Estimated by a model fitted to DFT

CdS(100) (F$\bar{4}$3m) on top of AlAs(110) (F$\bar{4}$3m) | estimated r2SCAN+rVV10 | work of separation: 1.24 J/m2
BaZrO$_3$(100) (Pm$\bar{3}$m) on top of SrSnO$_3$(010) (Pnma) | estimated r2SCAN+rVV10 | work of separation: 2.75 J/m2
YIr$_2$(110) (Fd$\bar{3}$m) on top of YAlO$_3$(100) (Pnma) | estimated r2SCAN+rVV10 (remark: this method failed a lab check: work of separation) | work of separation: 2.09 J/m2
YSi$_2$(10$\bar{1}$1) (P6/mmm) on top of Sb$_2$Te(0001) (P$\bar{3}$m1) | estimated r2SCAN+rVV10 | work of separation: 0.67 J/m2
NiB(010) (Cmcm) on top of Ti$_2$C(100) (Fd$\bar{3}$m) | estimated r2SCAN+rVV10 | work of separation: 4.49 J/m2
ScGe(010) (Cmcm) on top of MoP(0001) (P$\bar{6}$m2) | estimated r2SCAN+rVV10 | work of separation: 3.61 J/m2
Ti$_5$Al$_2$C$_3$(0001) (R$\bar{3}$m) on top of Cu$_3$Au(110) (Pm$\bar{3}$m) | estimated r2SCAN+rVV10 | work of separation: 3.97 J/m2
PdSi(011) (Pnma) on top of CaZn$_2$As$_2$(0001) (P$\bar{3}$m1) | estimated r2SCAN+rVV10 (remark: this method failed a lab check: work of separation) | work of separation: 1.26 J/m2
ScSi(010) (Cmcm) on top of Zr$_5$Te$_4$(100) (I4/m) | estimated r2SCAN+rVV10 | work of separation: 0.99 J/m2
TiTe$_2$(0001) (P$\bar{3}$m1) on top of YF$_3$(101) (Pnma) | estimated r2SCAN+rVV10 (remark: this method failed a lab check: work of separation) | work of separation: 0.23 J/m2
Fm-3m Co2FeAl(111) on Fm-3m NaBr(100) | estimated r2SCAN+rVV10 (remark: this method failed a lab check: work of separation) | work of separation: 0.61 J/m2
TaSb$_2$(10$\bar{1}$) (C2/m) on top of Nb$_3$Au(100) (Pm$\bar{3}$n) | estimated r2SCAN+rVV10 | work of separation: 2.57 J/m2